Estimated by a model fitted to DFT

alpha-quartz SiO2 (P3_221), complex formed by Li substituting for Si and Hf substituting for Si
functional: surrogate HSE
remark: shallow levels aren't counted
donor level (0/+) above Ev: 1.57 eV